Machine-learning estimates, not calculations

monoclinic HfO2, Zr_Hf-Mn_i complex
functional: estimated HSE06
remark: shallow levels aren't counted
thermodynamic charge transition level (+3/+2) from the valence band: 1.98 eV

wurtzite AlN, Cd on Al's site next to Na on Al's site
functional: ML-estimated HSE06
remark: shallow levels aren't counted
ε(-1/-2) − E_V: 1.7 eV